Estimates for ideal, clean interfaces

| formula | theory | remark | result |
|---|---|---|---|
| film of iridium(100) on hexagonal niobium nitride (10-11) | estimated r²SCAN+rVV10 | - | separation work 5 J/m2 |
| film of titanium carbide (100) on Cs2Se3(010) | estimated r²SCAN+rVV10 | this method failed a lab check: work of separation | separation work 0.4 J/m2 |
| film of ZrMo2(100) on ruthenium dioxide (101) | estimated r²SCAN+rVV10 | - | separation work 5.2 J/m2 |
| Fm-3m Th(100) on Fm-3m Au(100) | estimated r²SCAN+rVV10 | - | separation work 3.5 J/m2 |
| film of argon(100) on cesium oxide (0001) | estimated r²SCAN+rVV10 | - | separation work 0.1 J/m2 |
| film of zirconium disilicide (010) on KLaO2(10-14) | estimated r²SCAN+rVV10 | this method failed a lab check: work of separation | separation work 2.1 J/m2 |
| Cu3Au(111) coating on cobalt monosilicide (110) (FeSi structure) | estimated r²SCAN+rVV10 | this method has passed no lab check, and failed one on pairs that react | ideal work of separation (W_sep) 2.7 J/m2 |
| Fm-3m LaS(100) on I4/mmm Cs2HgO2(101) | estimated r²SCAN+rVV10 | this method failed a lab check: work of separation | separation work 0.8 J/m2 |
| P63/mmc Ti3Al(0001) on Fm-3m NaCl(110) | estimated r²SCAN+rVV10 | this method failed a lab check: work of separation | separation work 0.8 J/m2 |
| film of Nb3B2(100) on magnesium germanide (111) | estimated r²SCAN+rVV10 | this method failed a lab check: work of separation | separation work 2.2 J/m2 |
| film of yttrium dihydride (110) on Cu3Au(100) | estimated r²SCAN+rVV10 | - | separation work 2 J/m2 |
| film of Bi2MoO6(100) on calcium dialuminate (100) | estimated r²SCAN+rVV10 | - | separation work 1.6 J/m2 |
| C2/c BiVO4(11-1) on Fd-3m Si(111) | estimated r²SCAN+rVV10 | - | separation work 1.6 J/m2 |
| film of dirhodium phosphide (111) on MgCu2(100) | estimated r²SCAN+rVV10 | - | separation work 2.7 J/m2 |
| Pm-3m TiRe(111) on Ccce AuSn4(001) | estimated r²SCAN+rVV10 | - | separation work 3.4 J/m2 |
| film of niobium arsenide (001) on lead fluoride (111) | estimated r²SCAN+rVV10 | this method failed a lab check: work of separation | separation work 1.3 J/m2 |